Mg4ZnHg2Te5Se2 in P1 by ML-r²SCAN -> high-frequency dielectric constant ε∞ (r2SCAN) 6.54
TaCdO3F in #2 by ML-HSE06 -> electronic dielectric constant 3.42
Mg4PNbN6 in C2 by ML-r²SCAN -> high-frequency dielectric constant ε∞ (r2SCAN) 6.74
Ni2V2LiHSeO11 in #14 by ML-HSE06 -> electronic dielectric constant 3.79